Estimated by a model fitted to DFT

## BaPdS₂ (110) [Cmcm]/OsAs₂ (010) [Pnnm]
estimated r2SCAN+rVV10 results
separation work: 0.77 J/m^2